Estimates for ideal, clean interfaces

estimated r2SCAN+rVV10 gives LaMg2(111)/La2O2Se(0001) (remark: this method failed a lab check: work of separation) a work of separation W_sep of 0.92 J/m².

estimated r2SCAN+rVV10 gives TiN(001) on a S-terminated Ti2SC(0001) substrate (remark: this method has passed no lab check, and failed one on pairs that react) a work of separation W_sep of 1.58 J/m².

estimated r2SCAN+rVV10 gives NbB2(0001)/ZrGe(001) a work of separation W_sep of 3.96 J/m².

estimated r2SCAN+rVV10 gives Cu3Sn(021)/cubic GeTe(111) (remark: this method failed a lab check: work of separation) a work of separation W_sep of 0.94 J/m².

estimated r2SCAN+rVV10 gives ScGe2(010)/CoB(110) a work of separation W_sep of 3.46 J/m².

estimated r2SCAN+rVV10 gives Ti(0001) on a TiSi-terminated Ti5Si3(0001) substrate (remark: this method has passed no lab check, and failed one on pairs that react) a work of separation W_sep of 4.3 J/m².

estimated r2SCAN+rVV10 gives In(101) on a MoO2(100) substrate (remark: this method has passed no lab check, and failed one on pairs that react) a work of separation W_sep of 0.84 J/m².

estimated r2SCAN+rVV10 predicts that TmAu(110)/ZrSi2(010) has a work of separation W_sep of 2.99 J/m².

estimated r2SCAN+rVV10 gives HfB2(0001)/VIr3(111) a work of separation W_sep of 6.16 J/m².

estimated r2SCAN+rVV10 gives YI3(0001)/ScPO4(100) a work of separation W_sep of 0.23 J/m².

estimated r2SCAN+rVV10 gives F-43m ErAuSn(110) on F-43m ZnSe(110) a work of separation W_sep of 1.17 J/m².

estimated r2SCAN+rVV10 gives Ta4AlC3(0001)/RuAl(111) a work of separation W_sep of 5.12 J/m².

estimated r2SCAN+rVV10 gives ZrS3(001)/Sb2Te2Se(0001) a work of separation W_sep of 0.29 J/m².

estimated r2SCAN+rVV10 gives RbAu(110)/B(11-20) a work of separation W_sep of 1.32 J/m².

estimated r2SCAN+rVV10 gives NiSi2(110)/Cu3NbS4(110) (remark: this method failed a lab check: work of separation) a work of separation W_sep of 1.05 J/m².

estimated r2SCAN+rVV10 gives LaZn5(10-10)/Ba2NF(10-14) (remark: this method failed a lab check: work of separation) a work of separation W_sep of 1.49 J/m².

estimated r2SCAN+rVV10 gives CoGa(110)/TiO(201) a work of separation W_sep of 2.67 J/m².

estimated r2SCAN+rVV10 predicts that Pm-3m HoTl(100) on Fm-3m LiF(100) (remark: this method failed a lab check: work of separation) has a work of separation W_sep of 0.6 J/m².

estimated r2SCAN+rVV10 gives I4/mmm WSi2(110) on P-3m1 Ni2In3(10-10) a work of separation W_sep of 2.77 J/m².

estimated r2SCAN+rVV10 gives Hf5Te4(100)/Gd2BiO2(001) a work of separation W_sep of 1.5 J/m².

estimated r2SCAN+rVV10 gives Pd3S(001)/Ag3AsSe3(11-20) (remark: this method failed a lab check: work of separation) a work of separation W_sep of 1.74 J/m².

estimated r2SCAN+rVV10 gives CrB4(101)/YB12(100) a work of separation W_sep of 4.12 J/m².

estimated r2SCAN+rVV10 predicts that Sr(001) on a Zr-terminated CaZrO3(010) substrate (remark: this method failed a lab check: a work of adhesion's change between two substrates) has a work of separation W_sep of 1.23 J/m².

estimated r2SCAN+rVV10 predicts that Fm-3m Co2FeAl(110) on I4/mmm Dy2O2Te(103) (remark: this method failed a lab check: work of separation) has a work of separation W_sep of 1.59 J/m².

estimated r2SCAN+rVV10 gives RuGe(100)/Y2Ge2O7(001) a work of separation W_sep of 1.08 J/m².

estimated r2SCAN+rVV10 gives P63/m Nb3Se4(10-10) on I4/mmm TiAl3(101) a work of separation W_sep of 1.83 J/m².

estimated r2SCAN+rVV10 gives P4/mmm FePd(101) on R-3m NaN3(11-20) (remark: this method failed a lab check: work of separation) a work of separation W_sep of 0.64 J/m².

estimated r2SCAN+rVV10 gives TaB2(0001)/Zr(0001) a work of separation W_sep of 6.68 J/m².

estimated r2SCAN+rVV10 gives TiSi2(010) [Fddd]/FeAl3Si2(110) a work of separation W_sep of 2.67 J/m².

estimated r2SCAN+rVV10 predicts that FeF2(001)/AgLaOS(001) has a work of separation W_sep of 0.89 J/m².

estimated r2SCAN+rVV10 gives Ni(001) on a ZrO2-terminated BaZrO3(001) substrate (remark: this method failed a lab check: a work of adhesion's change between two substrates) a work of separation W_sep of 1.65 J/m².

estimated r2SCAN+rVV10 predicts that Hf2Si(211)/In(001) has a work of separation W_sep of 2.15 J/m².